Crystal & Functional & Conduction offset (film less substrate) [eV] \\
\hline
MgTe (10-10)/YN (100) heterostructure, fit 2 & ML-r²SCAN+rVV10 with HSE06 band edges & 1.86 \\